# A fitted model's guesses for possibly hypothetical materials (not calculations)

| compound | functional | remark | n-type barrier height [eV] |
|---|---|---|---|
| film of Cr3Ge on zinc selenide (001) | ML-r²SCAN with HSE06 band edges | this method failed a lab check | 1.22 |
| film of CuGa2 on gallium nitride (10-10) | ML-r²SCAN with HSE06 band edges | this method failed a lab check | 1.00 |